Surrogate-model predictions for real and hypothetical materials (not calculations)

When a substitutional zinc impurity at the cadmium site (ZnCd) in Cd(HF)(AsF₆)₂ (P2₁/c) (in the growth that favours it most) is calculated with ML-r2SCAN with HSE06 band edges (remark: further charges may be stable), the ΔEf(q = -1) with the Fermi energy at the VBM is 6.7 eV.
When a substitutional magnesium impurity at the copper site (MgCu) in SrCuSbOSe₂ (P2₁/m) (in the growth that favours it most) is calculated with ML-r2SCAN with HSE06 band edges (remark: further charges may be stable), the ΔEf(q = -1) with the Fermi energy at the VBM is 3.9 eV.
We ran ML-r2SCAN with HSE06 band edges on a zirconium antisite on the cadmium site (ZrCd) in CdZrP₂ (I-42d) (in the growth that favours it most) (remark: further charges may be stable) and found that its ΔEf(q = -1) with the Fermi energy at the VBM is 4.6 eV.
We ran ML-r2SCAN with HSE06 band edges on S on Br's site in H28C30BrN5O6 (P-1) (in the growth that favours it most) (remark: further charges may be stable) and found that its ΔEf(q = -1) with the Fermi energy at the VBM is 4.8 eV.
We ran ML-r2SCAN+rVV10 with HSE06 band edges on a hydrogen interstitial defect (Hᵢ) in defect chalcopyrite ZnAl₂Te₄ (in the growth that favours it most) (remark: further charges may be stable) and found that its ΔEf(q = -1) with the Fermi energy at the VBM is 2.9 eV.
When a zinc antisite on the strontium site (ZnSr) in SrZn₂Si₂O₇ (Cmcm) (in the growth that favours it most) is calculated with ML-r2SCAN with HSE06 band edges (remark: further charges may be stable), the ΔEf(q = -1) with the Fermi energy at the VBM is 6.4 eV.
When a hydrogen interstitial defect (Hᵢ) in IrPTe (Pbca) (in the growth that favours it most) is calculated with ML-r2SCAN with HSE06 band edges (remark: further charges may be stable), the ΔEf(q = -1) with the Fermi energy at the VBM is 3.4 eV.
We ran ML-r2SCAN with HSE06 band edges on a substitutional fluorine impurity at the oxygen site (FO) in Fr₂NpO₂Br₄ (P2₁/c) (in the growth that favours it most) (remark: further charges may be stable) and found that its ΔEf(q = -1) with the Fermi energy at the VBM is 3.8 eV.